Properties predicted by machine learning for materials that may not exist (not calculations)

| Compound | Theory | Remark | Separation work [J/m^2] |
|---|---|---|---|
| film of TiGa3(101) on SrNiF6(11-20) | ML-r²SCAN+rVV10 | this method failed a lab check | 3.2 |
| film of TaSb2(10-1) on WN(10-10) | ML-r²SCAN+rVV10 | this method failed a lab check | 0.6 |
| film of YSi(001) on CaTiO3(010) | ML-r²SCAN+rVV10 | this method failed a lab check | 1.7 |
| film of LaLuO3(111) on RbHgF3(110) | ML-r²SCAN+rVV10 | this method failed a lab check | 1.9 |
| film of β-W(100) on PtGe2(101) | ML-r²SCAN+rVV10 | this method failed a lab check | 4.0 |
| film of As(0001) on Mo5Si3(110) | ML-r²SCAN+rVV10 | this method failed a lab check | 2.2 |
| P63/mcm Zr5Al3C(10-11) on C2/m Nb6C5(021) | ML-r²SCAN+rVV10 | this method failed a lab check | 3.9 |
| film of MoSi2(001) on NdPt2(111) | ML-r²SCAN+rVV10 | this method failed a lab check | 3.5 |
| P4/nmm BiOI(001) on Pbcn BiVO4(010) | ML-r²SCAN+rVV10 | this method failed a lab check | 0.3 |
| film of cubic ZnS(100) on Sr3Sn2O7(100) | ML-r²SCAN+rVV10 | this method failed a lab check | 1.1 |
| film of Al(110) on LaMg(100) | ML-r²SCAN+rVV10 | this method failed a lab check | 2.2 |
| film of rhombohedral LaAlO3(10-11) on hexagonal MoS2(0001), coincidence cell 2 | ML-r²SCAN+rVV10 | this method failed a lab check | 0.4 |